Within ML-r2SCAN, MgIn3Ga2 (C2/m) is found to have a free-carrier plasma frequency of 6.14 eV.

Within ML-r2SCAN, LaMnNiC2 (I-4m2) is found to have a free-carrier plasma frequency of 3.63 eV.

CuNiHfSc (#216) was studied in ML-r2SCAN, where its free-carrier plasma frequency equals 4.54 eV.

Within ML-r2SCAN, LaPdP (P63/mmc) is found to have a free-carrier plasma frequency of 1.59 eV.

Within ML-r2SCAN, from the Fermi surface, Pd$_9$Co$_2$In$_8$Zn$_3$Sr$_6$ (#21) is found to have a ⟨ħω_p⟩ of 2.94 eV.

Within ML-r2SCAN, ZnMn$_8$Sc$_7$Zr$_{16}$ (#143) is found to have a free-carrier plasma frequency of 1.39 eV.

Within ML-r2SCAN, PdZn$_5$Mg$_5$Sr$_2$ (#187) is found to have a free-carrier plasma frequency of 4.89 eV.

Ca2Au4Al5 (Fmmm) was studied in ML-r2SCAN, where its free-carrier plasma frequency equals 4.15 eV.

Au$_4$Pt$_2$Sn$_2$Ga$_3$La$_4$ (#2) was studied in ML-r2SCAN, where its free-carrier plasma frequency equals 3.10 eV.

Sn$_6$Te (#148) was studied in ML-r2SCAN, where its free-carrier plasma frequency equals 2.76 eV.

Ga$_3$AgSr$_2$ (#225) was studied in ML-r2SCAN, where its free-carrier plasma frequency equals 3.52 eV.

Within ML-r2SCAN, NiGa$_2$Zn$_{12}$Sr$_3$ (#6) is found to have a free-carrier plasma frequency of 3.97 eV.

Cu$_6$LaHf (#123) was studied in ML-r2SCAN, where its free-carrier plasma frequency equals 4.28 eV.

Within an ML model of the bands' velocities (r2SCAN, with PBEsol's spin-orbit correction), Os$_8$Fe$_7$Sc (#123) is found to have a Drude plasma frequency calculated with r2SCAN of 3.11 eV.

Within ML-r2SCAN, LaMgMnFe$_2$Si$_2$Ru (#8) is found to have a free-carrier plasma frequency of 1.86 eV.

SnPtV$_6$ (#200) was studied in ML-r2SCAN, where its Drude plasma frequency calculated with r2SCAN equals 1.94 eV.